# Learned estimates of DFT results for real and hypothetical materials (not first-principles results)

formula, symmetry, method, result
Mn6Ag3Se8, "Imma, no. 74", ML-r2SCAN, plasma frequency ω_p 1.43 eV
Cu6AgIn, "P-6m2, no. 187", ML-r2SCAN, plasma frequency ω_p 7.39 eV
Mg2Pt4C, "I41/amd, no. 141", ML-r2SCAN, plasma frequency ω_p 3.49 eV
CoNi2Pt, "Pmm2, no. 25", ML-r2SCAN, plasma frequency ω_p 6.03 eV
HfMnGe, "P-62m, no. 189", ML-r2SCAN, plasma frequency ω_p 2.21 eV
HfPtV2, "Cmcm, no. 63", ML-r2SCAN, plasma frequency ω_p 2.67 eV
Y2NpFeCo2Si4, "P3m1, no. 156", ML-r2SCAN, plasma frequency ω_p 2.14 eV
Ca5Y5Zn2Rh4, "C2/m, no. 12", ML-r2SCAN, plasma frequency ω_p 2.24 eV
CaZn2In, "Pmma, no. 51", ML-r2SCAN, plasma frequency ω_p 5.41 eV
SrCaMg2Cu2Te6, "Pmmm, no. 47", ML-r²SCAN+rVV10, plasma frequency ω_p 2.54 eV
LiNi2Ir, "Cmmm, no. 65", ML-r2SCAN, plasma frequency ω_p 5.75 eV
V3Rh, "P63/mmc, no. 194", ML-r2SCAN, plasma frequency ω_p 3.49 eV
Ag2CuAl, P31m, ML-r2SCAN, plasma frequency ω_p 7.78 eV
Pd2Cu3Ag, P4/mmm, ML-r2SCAN, plasma frequency ω_p 6.33 eV
OsPt8, "I4/mmm, no. 139", ML-r2SCAN, plasma frequency ω_p 5.89 eV
Sr8TiCo3Tc3Ru9, "Fdd2, no. 43", ML-r2SCAN, plasma frequency ω_p 2.04 eV
NiRh6Zn, "C2/m, no. 12", ML-r2SCAN, plasma frequency ω_p 3.58 eV
Ti8CN2, "C2/m, no. 12", ML-r2SCAN, plasma frequency ω_p 2.23 eV
Y2Sc2Ge2O, "I4/mmm, no. 139", ML-r2SCAN, plasma frequency ω_p 2.39 eV
BaSr4Ga2, "R-3m, no. 166", ML-r2SCAN, plasma frequency ω_p 1.32 eV
Ta2Ni5SbPdPt15, "P-4m2, no. 115", ML-r2SCAN, plasma frequency ω_p 2.99 eV
Li3Mn3Sn2, "Cmmm, no. 65", ML-r2SCAN, plasma frequency ω_p 2.33 eV
Pd4InGe, "Pnma, no. 62", ML-r2SCAN, plasma frequency ω_p 4.53 eV
Mg14AlBi, "P-6m2, no. 187", ML-r2SCAN, plasma frequency ω_p 4.97 eV
Cu3Au2Al2, "C2/m, no. 12", ML-r2SCAN, plasma frequency ω_p 6.92 eV
Mg49Mn4Fe7Cu4, "Pm, no. 6", ML-r2SCAN, plasma frequency ω_p 2.57 eV
Hf4InSn3Bi8, P4mm, ML-r2SCAN, r2SCAN plasma frequency 4.01 eV
NiPdAs, "P-62m, no. 189", ML-r2SCAN, plasma frequency ω_p 4.12 eV
SrPtSn, Cmmm, ML-r2SCAN, plasma frequency ω_p 3.61 eV
NiCoAs6, "C2/m, no. 12", ML-r2SCAN, plasma frequency ω_p 2.28 eV
Nb3Pd4Sb4, "Pm, no. 6", ML-r2SCAN, plasma frequency ω_p 1.97 eV
Zr5NiAs3, "P63/mcm, no. 193", ML-r2SCAN, plasma frequency ω_p 2.78 eV